Surrogate-model predictions

compound & functional & remark & result \\
\hline
YCo$_{5}$(10$\bar{1}$0) on a La$_{2}$SiO$_{5}$(10$\bar{1}$) substrate & ML-r2SCAN+rVV10 & this method failed a lab check: work of separation & separation work 1.29 J m-2 \\
YbHg(110) on an InNbO$_{4}$(110) substrate & ML-r2SCAN+rVV10 & this method failed a lab check: work of separation & separation work 2.65 J m-2 \\
KCl(100) on a MgH$_{2}$(110) substrate & ML-r2SCAN+rVV10 & - & separation work 0.28 J m-2 \\
Im-3m V(110) on P-3m1 TiTe2(0001) & ML-r2SCAN+rVV10 & - & separation work 2.03 J m-2 \\
Sb(0001)/TiSi$_{2}$(010) (C54 type) stack & ML-r2SCAN+rVV10 & this method has passed no lab check, and failed one on pairs that react & ideal work of separation (W$_{sep}$) 0.96 J m-2 \\
Pt$_{3}$Sn(111)/fluorite-structured BaF$_{2}$(111) stack & ML-r2SCAN+rVV10 & this method failed a lab check: a work of adhesion's change between two substrates & ideal work of separation (W$_{sep}$) 0.51 J m-2 \\
AlN(11$\bar{2}$0) on a Li$_{2}$CN$_{2}$(101) substrate & ML-r2SCAN+rVV10 & - & separation work 1.14 J m-2 \\
Pt$_{2}$B(0001) on a NiSi(011) substrate & ML-r2SCAN+rVV10 & - & separation work 3.42 J m-2 \\
Ti$_{2}$AlN(0001) on a hexagonal BN(0001) substrate & ML-r2SCAN+rVV10 & this method failed a lab check: work of separation & separation work 0.9 J m-2 \\
TlF(100) on a CaMoO$_{4}$(001) substrate & ML-r2SCAN+rVV10 & - & separation work 0.38 J m-2 \\
TaN(11$\bar{2}$0) [P$\bar{6}$m2] on a CoSi$_{2}$(111) substrate & ML-r2SCAN+rVV10 & - & separation work 3.13 J m-2 \\
Fm-3m Cu(111) on R-3 MgPSe3(0001) & ML-r2SCAN+rVV10 & this method failed a lab check: work of separation & separation work 0.5 J m-2 \\
Pd(001)/rock salt-structured ZrC(001) stack & ML-r2SCAN+rVV10 & this method has passed no lab check, and failed one on pairs that react & ideal work of separation (W$_{sep}$) 3.25 J m-2 \\
Re(10$\bar{1}$0) on a TiAl$_{3}$(101) substrate & ML-r2SCAN+rVV10 & - & separation work 4.46 J m-2 \\
I4/mmm Gd2BiO2(001) on I-4 Cu2ZnSnS4(001) & ML-r2SCAN+rVV10 & this method failed a lab check: work of separation & separation work 3.04 J m-2 \\
TiAl(101) on ZrC(001) (rock salt structure) & ML-r2SCAN+rVV10 & this method has passed no lab check, and failed one on pairs that react & ideal work of separation (W$_{sep}$) 2.51 J m-2 \\
Pb(001)/M′-fergusonite-structured YTaO$_{4}$(010) stack & ML-r2SCAN+rVV10 & this method failed a lab check: a work of adhesion's change between two substrates & ideal work of separation (W$_{sep}$) 0.4 J m-2 \\
CuInS$_{2}$(110) on a Ga$_{2}$Te$_{5}$(101) substrate & ML-r2SCAN+rVV10 & - & separation work 0.88 J m-2 \\
LaSn$_{3}$(110) on a CdF$_{2}$(111) substrate & ML-r2SCAN+rVV10 & this method failed a lab check: work of separation & separation work 1.25 J m-2 \\
FeNi$_{3}$(110) on a Ca(110) substrate & ML-r2SCAN+rVV10 & - & separation work 2.78 J m-2 \\
NbSe$_{2}$(0001) on a TiH$_{2}$(101) substrate & ML-r2SCAN+rVV10 & - & separation work 1.18 J m-2 \\
MoP$_{2}$(010) on a TiRu(110) substrate & ML-r2SCAN+rVV10 & - & separation work 3.34 J m-2 \\
R-3m PdCoO2(0001) on Fm-3m Pt(100) & ML-r2SCAN+rVV10 & - & separation work 4.63 J m-2 \\
AgYTe$_{2}$(101) on a SrMg$_{2}$Bi$_{2}$(0001) substrate & ML-r2SCAN+rVV10 & - & separation work 0.57 J m-2 \\